Estimates from a network trained on simulations for real and hypothetical materials (not calculations).

Compound  Symmetry  Method  Resistivity times mean free path along best axis [×10⁻¹⁶ Ω m²]
Y2MgSnC  P4/mmm  ML-r2SCAN  72